{"formula": "Pa3CoS4", "sg": "#71", "xc": "ML-DFT-r2SCAN", "modulus of the electron spin polarization P(EF) [%]": 3}